Q: What does ML-r2SCAN+rVV10 give for CsBa2AlTe4 (space group C2) (temperature: 300)?
A: The isotropic average of the lattice thermal conductivity tensor at 300 K without isotopic disorder (phonon Boltzmann equation, r2SCAN meta-GGA) is 0.39 W/(m·K).

Task: estimate the ML-DFT-r2SCAN result for In4HfSe8 (space group R3m) (temperature: 300).
Answer: isotropic average of the lattice thermal conductivity tensor at 300 K without isotopic disorder (phonon Boltzmann equation, r2SCAN meta-GGA) 1.39 W/(m·K)

Q: What does ML-DFT-r2SCAN give for ErTaO4 (space group I41/a)?
A: The isotropic average of the lattice thermal conductivity tensor at 300 K without isotopic disorder (phonon Boltzmann equation, r2SCAN meta-GGA) is 4.3 W/(m·K).

Task: estimate the ML-DFT-r2SCAN result for Ba4La6O13 (space group Iba2) (temperature: 300 K).
Answer: lattice thermal conductivity without isotope scattering 1.37 W/(m·K)

Q: What does ML-r2SCAN+rVV10 give for Rb2ZrS4 (space group Pbca) (temperature: 300)?
A: The isotropic average of the lattice thermal conductivity tensor at 300 K without isotopic disorder (phonon Boltzmann equation, r2SCAN meta-GGA) is 0.66 W/(m·K).

Q: What does ML-r2SCAN+rVV10 give for Sr2SBr2 (space group R-3m)?
A: The isotropic average of the lattice thermal conductivity tensor at 300 K without isotopic disorder (phonon Boltzmann equation, r2SCAN meta-GGA) is 3.04 W/(m·K).

Q: What does ML-DFT-r2SCAN give for K2Li3Al2F11 (space group C2) (temperature: 300 K)?
A: The lattice thermal conductivity without isotope scattering is 1.66 W/(m·K).

Task: estimate the ML-r2SCAN+rVV10 result for Ag2InFeS4 (space group I-4).
Answer: isotropic average of the lattice thermal conductivity tensor at 300 K without isotopic disorder (phonon Boltzmann equation, r2SCAN meta-GGA) 0.85 W/(m·K)

Q: What does ML-r2SCAN+U give for BMoO4 (space group Cmmm) (temperature: 300 K)?
A: The lattice thermal conductivity without isotope scattering is 29.8 W/(m·K).

Q: What does ML-r2SCAN+U give for NbPO4·H2O (space group C2/c) (temperature: 300 K)?
A: The lattice thermal conductivity without isotope scattering is 4.6 W/(m·K).

Q: What does ML-DFT-r2SCAN give for BaSnSeS (space group Cc) (temperature: 300)?
A: The isotropic average of the lattice thermal conductivity tensor at 300 K without isotopic disorder (phonon Boltzmann equation, r2SCAN meta-GGA) is 0.83 W/(m·K).

Q: What does ML-DFT-r2SCAN give for Cs10SrCu2F15 (space group I4/mmm) (temperature: 300 K)?
A: The lattice thermal conductivity without isotope scattering is 0.61 W/(m·K).

Q: What does ML-DFT-r2SCAN give for KLiHoF5 (space group P21/c) (temperature: 300 K)?
A: The lattice thermal conductivity without isotope scattering is 2.09 W/(m·K).

Task: estimate the ML-DFT-r2SCAN result for Sr2TiSnO6 (space group P21/c) (temperature: 300 K).
Answer: lattice thermal conductivity without isotope scattering 3.8 W/(m·K)

Task: estimate the ML-DFT-r2SCAN result for RbLi2LaMgMn2P4 (space group P-1) (temperature: 300 K).
Answer: lattice thermal conductivity without isotope scattering 2.81 W/(m·K)

Q: What does ML-DFT-r2SCAN give for Cu3Ag5Hg2F15 (space group P21212) (temperature: 300 K)?
A: The lattice thermal conductivity without isotope scattering is 0.62 W/(m·K).

Q: What does ML-DFT-r2SCAN give for Bi7RhSi8O28 (space group P1)?
A: The isotropic average of the lattice thermal conductivity tensor at 300 K without isotopic disorder (phonon Boltzmann equation, r2SCAN meta-GGA) is 1.71 W/(m·K).

Q: What does ML-DFT-r2SCAN give for Na2PtSe3 (space group C2/m) (temperature: 300 K)?
A: The lattice thermal conductivity without isotope scattering is 2.83 W/(m·K).

Task: estimate the ML-DFT-r2SCAN result for CdInSbS (space group Pmn21) (temperature: 300).
Answer: isotropic average of the lattice thermal conductivity tensor at 300 K without isotopic disorder (phonon Boltzmann equation, r2SCAN meta-GGA) 6.9 W/(m·K)

Task: estimate the ML-DFT-r2SCAN result for Sr4RhTaO8 (space group Cmmm) (temperature: 300 K).
Answer: lattice thermal conductivity without isotope scattering 3.04 W/(m·K)

Task: estimate the ML-r2SCAN+rVV10 result for Li2ZnGeO4 (space group Pc) (temperature: 300 K).
Answer: lattice thermal conductivity without isotope scattering 15.0 W/(m·K)

Q: What does ML-r2SCAN+rVV10 give for ZnGa2Te4 (space group I-4)?
A: The isotropic average of the lattice thermal conductivity tensor at 300 K without isotopic disorder (phonon Boltzmann equation, r2SCAN meta-GGA) is 5.9 W/(m·K).

Task: estimate the ML-DFT-r2SCAN result for Ba8Gd3LuAl4O20 (space group Cmc21) (temperature: 300 K).
Answer: lattice thermal conductivity without isotope scattering 1.41 W/(m·K)

Task: estimate the ML-r2SCAN+rVV10 result for Na2Si2S5 (space group Cmcm) (temperature: 300 K).
Answer: lattice thermal conductivity without isotope scattering 0.64 W/(m·K)

Q: What does ML-DFT-r2SCAN give for Rb6CaCl8 (space group Fm-3m)?
A: The isotropic average of the lattice thermal conductivity tensor at 300 K without isotopic disorder (phonon Boltzmann equation, r2SCAN meta-GGA) is 0.95 W/(m·K).

Q: What does ML-r2SCAN+U give for Co3V2O8 (space group Cmce) (temperature: 300 K)?
A: The lattice thermal conductivity without isotope scattering is 8.0 W/(m·K).

Q: What does ML-r2SCAN+U give for RbPuF5 (space group P-1) (temperature: 300 K)?
A: The lattice thermal conductivity without isotope scattering is 0.96 W/(m·K).

Q: What does ML-DFT-r2SCAN give for TaNb3Sn4N4O12 (space group R32) (temperature: 300 K)?
A: The lattice thermal conductivity without isotope scattering is 4.7 W/(m·K).

Task: estimate the ML-DFT-r2SCAN result for Rb2RhAs (space group Cmcm).
Answer: isotropic average of the lattice thermal conductivity tensor at 300 K without isotopic disorder (phonon Boltzmann equation, r2SCAN meta-GGA) 0.91 W/(m·K)

Q: What does ML-r2SCAN+rVV10 give for Sr2SeBr2 (space group P-3m1)?
A: The isotropic average of the lattice thermal conductivity tensor at 300 K without isotopic disorder (phonon Boltzmann equation, r2SCAN meta-GGA) is 2.58 W/(m·K).

Q: What does ML-DFT-r2SCAN give for Ho2MgGeO6 (space group P21/c)?
A: The isotropic average of the lattice thermal conductivity tensor at 300 K without isotopic disorder (phonon Boltzmann equation, r2SCAN meta-GGA) is 6.9 W/(m·K).

Task: estimate the ML-DFT-r2SCAN result for Zn2HgCdSe4 (space group I-42m) (temperature: 300).
Answer: isotropic average of the lattice thermal conductivity tensor at 300 K without isotopic disorder (phonon Boltzmann equation, r2SCAN meta-GGA) 2.05 W/(m·K)